Surrogate-model predictions

Calculations on a Ti₂GaC(10-10) (P6₃/mmc)/tin disulfide (0001) (P-3m1) junction with estimated r2SCAN+rVV10 (remark: this method failed a lab check: work of separation) yield an interface separation energy of 1.38 J/m2. Calculations on a dihafnium silicide (001) (I4/mcm)/palladium sulfide (100) (P4₂/m) junction with estimated r2SCAN+rVV10 (remark: this method failed a lab check: work of separation) yield an interface separation energy of 4.47 J/m2. With estimated r2SCAN+rVV10, we obtain for CoAl(110) on NiGe(210) (MnP structure) (remark: this method has passed no lab check, and failed one on pairs that react) a work of interfacial separation per unit area of 2.79 J/m2. Calculations on a CaAg(010) (Cmcm)/tungsten carbide (10-11) (P-6m2) junction with estimated r2SCAN+rVV10 yield an interface separation energy of 1.94 J/m2. With estimated r2SCAN+rVV10, we obtain for Pm-3m ScAl3(110) on I41/amd Sn(101) an interface separation energy of 1.89 J/m2. With estimated r2SCAN+rVV10, we obtain for Pnnm Bi2O2S(110) on Fdd2 Au2O3(100) an interface separation energy of 2.29 J/m2. Calculations on Fm-3m HfN(100) on Fm-3m YSb(100) with estimated r2SCAN+rVV10 yield an interface separation energy of 1.36 J/m2. With estimated r2SCAN+rVV10, we obtain for a CaAg(010) (Cmcm)/tetrairon nitride (111) (Pm-3m) junction an interface separation energy of 2.2 J/m2. Calculations on palladium(001) bonded to hafnium oxide (001) (tetragonal zirconia type) with estimated r2SCAN+rVV10 (remark: this method failed a lab check: a work of adhesion's change between two substrates) yield a work of interfacial separation per unit area of 1.3 J/m2. With estimated r2SCAN+rVV10, we obtain for a barium molybdate (101) (I4₁/a)/barium zirconate (110) (Pm-3m) junction an interface separation energy of 0.85 J/m2. With estimated r2SCAN+rVV10, we obtain for a tetrairon nitride (100) (Pm-3m)/molybdenum monoboride (001) (I4₁/amd) junction an interface separation energy of 5.07 J/m2. With estimated r2SCAN+rVV10, we obtain for a Ti₆Ge₅(110) (Ibam)/silicon(110) (Fd-3m) junction (remark: this method failed a lab check: work of separation) an interface separation energy of 3.14 J/m2. With estimated r2SCAN+rVV10, we obtain for a silver(110) (Fm-3m)/cuprous oxide (111) (Pn-3m) junction (remark: this method failed a lab check: work of separation) an interface separation energy of 1.66 J/m2. Calculations on a palladium monosilicide (101) (Pnma)/cadmium sulfide (10-10) (P6₃mc) junction with estimated r2SCAN+rVV10 (remark: this method failed a lab check: work of separation) yield an interface separation energy of 1.1 J/m2. Calculations on a Hf₅Si₃(0001) (P6₃/mcm)/arsenic(0001) (R-3m) junction with estimated r2SCAN+rVV10 yield an interface separation energy of 2.88 J/m2. Calculations on a Ni₃Sn₄(001) (C2/m)/magnesium(10-11) (P6₃/mmc) junction with estimated r2SCAN+rVV10 yield an interface separation energy of 1.75 J/m2. With estimated r2SCAN+rVV10, we obtain for lead(001) bonded to scheelite-type strontium molybdate (001) (remark: this method failed a lab check: a work of adhesion's change between two substrates) a work of interfacial separation per unit area of 0.32 J/m2. With estimated r2SCAN+rVV10, we obtain for Cr(110) on Mo2C(101) (ζ-Fe2N structure) (remark: this method has passed no lab check, and failed one on pairs that react) a work of interfacial separation per unit area of 4.04 J/m2. Calculations on a gallium antimonide (100) (F-43m)/niobium iron antimonide (110) (F-43m) junction with estimated r2SCAN+rVV10 yield an interface separation energy of 1.8 J/m2. Calculations on an AuZn(111) (Pm-3m)/antimony trisulfide (100) (Pnma) junction with estimated r2SCAN+rVV10 (remark: this method failed a lab check: work of separation) yield an interface separation energy of 0.59 J/m2. Calculations on a Nb₃Te₄(10-10) (P6₃/m)/ScNiSb(110) (F-43m) junction with estimated r2SCAN+rVV10 (remark: this method failed a lab check: work of separation) yield an interface separation energy of 1.28 J/m2. Calculations on a ZrIr₃(110) (Pm-3m)/platinum dioxide (010) (Pnnm) junction with estimated r2SCAN+rVV10 (remark: this method failed a lab check: work of separation) yield an interface separation energy of 4 J/m2. With estimated r2SCAN+rVV10, we obtain for a Nb₃Au(100) (Pm-3n)/indium(101) (I4/mmm) junction an interface separation energy of 2.75 J/m2. With estimated r2SCAN+rVV10, we obtain for a hafnium nitride (100) (Fm-3m)/Co₂MnGa(110) (Fm-3m) junction an interface separation energy of 3.06 J/m2.